Estimates from a network trained on simulations for real and hypothetical materials (not simulated directly).

We ran ML-r2SCAN with HSE06 band edges on a Sb_Ta center in thoreaulite (SnTa₂O₆) (growth conditions most conducive to defect formation) (remark: further charges may be stable) and found that its defect formation energy with E_F halfway between the VBM and CBM is 0.61 eV.
When a S_P center in GaAl₂P₃ (Cc) is calculated with an ML model of the study of a defect (r2SCAN, against HSE06's band edges) (remark: further charges may be stable), the defect formation energy at mid-gap under the most favorable growth conditions is 0.21 eV.
When Cl on Se's site in Ge8Se7S (P-1) (in the growth that favours it most) is calculated with ML-r2SCAN+rVV10 with HSE06 band edges (remark: further charges may be stable), the defect formation energy with E_F halfway between the VBM and CBM is 0.79 eV.
When vanadium at the Hf position in HfSnS₃ (Pnma) (growth conditions most conducive to defect formation) is calculated with ML-r2SCAN+rVV10 with HSE06 band edges (remark: further charges may be stable), the defect formation energy with E_F halfway between the VBM and CBM is 0.50 eV.